1. LuRhF7 [P21]: ML-r²SCAN electron effective mass 20.6 m₀
2. interface of AlAsP (75% P) with AlGaAs (31.25% Al), pseudomorphic on GaAs(001): ML-HSE06 with spin–orbit coupling (remark: this method failed a lab check) valence-band edge of AlAs₀.₂₅P₀.₇₅ above that of Al₀.₃₁₂₅Ga₀.₆₈₇₅As -0.64 eV
3. triclinic FeNbO₂F₄ [No. 1], (001) face: ML-r2SCAN+U ionization potential 9.02 eV
4. amorphous Al–Y–O (22 at.% Al, 18 at.% Y and 60 at.% O): ML-r2SCAN with HSE06's shift (remark: a learned potential made the glass; this method failed a lab check) predicted Tauc optical gap 5.69 eV
5. triclinic Y₃Al₄Ag₁₅Te₁₈ [No. 1]: ML-r²SCAN hole effective mass mh* 1.05 m₀
6. rhombohedral SrSnAs₂ [No. 166]: ML-r2SCAN+rVV10 predicted E_gap 0.00 eV
7. orthorhombic Y₂Se [No. 63]: ML-HSE predicted E_gap 0.00 eV
8. orthorhombic HfMo₇S₁₆ [No. 46]: ML-r2SCAN+D4 bulk modulus B0 48.9 GPa
9. monoclinic Sr₂GaTaO₆ (strontium gallium tantalate) [No. 14]: ML-r²SCAN high-frequency dielectric constant 4.18
10. trigonal KLi₂AcSb₂ [No. 164]: ML-r2SCAN+rVV10 electron effective mass 0.58 m₀
11. orthorhombic Tl₃GaSe₃ [No. 25], Tlᵢ: ML-r2SCAN+rVV10 with HSE06 band edges (remark: further charges may be stable) (+1/0) defect level above the top of the valence band 1.01 eV
12. amorphous Si–B–Al–O–N (21.9 at.% Si, 12.3 at.% B, 4.2 at.% Al, 47.4 at.% O and 14.2 at.% N): ML-r²SCAN (remark: a learned potential made the glass) total dielectric constant (electronic + ionic) 4.71
13. Ge8Te7Se [R3m], Fe on Ge's site: an ML model of the study of a defect (r2SCAN, against HSE06's band edges, with one trapped carrier's self-interaction removed) (remark: further charges may be stable) defect formation energy for a midgap Fermi level, minimized over the allowed atomic chemical potentials 0.63 eV
14. tetragonal Ca₂SeS [No. 123]: ML-HSE predicted E_gap 3.17 eV
15. amorphous Si–Sc–Ta–O (22.1 at.% Si, 7.8 at.% Sc, 4.1 at.% Ta and 66 at.% O): an ML model of a learned potential volumetric mass density 3.11 g/cm^3
16. La6Bi2Pb4Au12C3 [C2/m]: ML-r²SCAN unscreened plasma frequency 2.81 eV
17. amorphous Si60Ni40 oxynitride with 43% N: ML-r2SCAN+rVV10 (remark: a learned potential made the glass) volumetric mass density 3.43 g/cm^3
18. cubic AgBa₂ReO₆ [No. 225]: ML-r²SCAN electronic contribution to the dielectric constant from r2SCAN 5.97
19. interface of InGaAs (43.75% In) with In₀.₆₂₅Al₀.₃₁₂₅Ga₀.₀₆₂₅As, pseudomorphic on InP(110): ML-HSE06 with spin–orbit coupling (remark: this method failed a lab check) valence-band edge of In₀.₄₃₇₅Ga₀.₅₆₂₅As above that of In₀.₆₂₅Al₀.₃₁₂₅Ga₀.₀₆₂₅As 0.13 eV
20. TiO(NO2)(NO3) [P-1]: ML-HSE predicted E_gap 3.65 eV
21. hexagonal LaIrIn [No. 189], In_La–La_In double antisite, charge: 0: ML-r²SCAN energy required to interchange two atoms on nearby lattice sites 1.51 eV
22. tetragonal Zr₃GeO₈ [No. 121], F_O, in the growth that favours it most: ML-r2SCAN with HSE06 band edges (remark: further charges may be stable) formation energy for EF in the middle of the band gap 0.08 eV
23. monoclinic KBC₂O₆ [No. 5], temperature: 300: ML-r²SCAN Tr(κL)/3 of the isotopically pure material at 300 K (BTE, r2SCAN functional) 1.52 W/(m·K)
24. hexagonal Ta₇WN₈ [No. 187]: ML-GGA-PBEsol bulk modulus B0 365 GPa